Machine-learning estimates, not calculations

Formula	Symmetry	System	Theory	Remark	Result
diamond-cubic Ge	Fd-3m	Te on Ge's site next to interstitial Ni	surrogate hybrid DFT (HSE06)	-	Eb (positive if bound) for neutral defects -0.01 eV
monoclinic ZrO2	P21/c	V_{O}-mediated I_{O} diffusion, triply positive	estimated hybrid DFT (HSE06)	-	migration barrier 2.46 eV
hexagonal La2O3	P-3m1	V_{O}-mediated Cl_{O} diffusion, triply positive	ML-DFT (r2SCAN)	-	migration barrier 1.43 eV
alpha-Al2O3	R-3c	vacancy of Al next to interstitial vanadium (V, which isn't a vacancy)	ML-estimated hybrid DFT (HSE06)	-	Eb (positive if bound) for (V_{Al}-vanadium_{i})^+3 formed from V_{Al}^0 + vanadium_{i}^+3 2.82 eV
GaP	-	defect pair of a Fe dopant on a Ga site and a W dopant on a Ga site	ML-hybrid DFT (HSE06)	-	Eb (positive if bound) for (Fe_{Ga}-W_{Ga})^+2 formed from Fe_{Ga}^0 + W_{Ga}^+2 0.14 eV
monoclinic HfO2	P21/c	interstitial N next to interstitial Na	ML-estimated hybrid DFT (HSE06)	-	Eb (positive if bound) for neutral defects 3.52 eV
bixbyite In2O3	Ia-3	interstitial Be next to interstitial Ni	surrogate hybrid DFT (HSE06)	shallow levels aren't counted	(+4/+3) CTL below the CBM 1.13 eV
rutile GeO2	-	defect pair of a Cl dopant on an O site and a Cu interstitial	ML-predicted hybrid DFT (HSE06)	shallow levels aren't counted	(+3/+2) CTL above the VBM 1.35 eV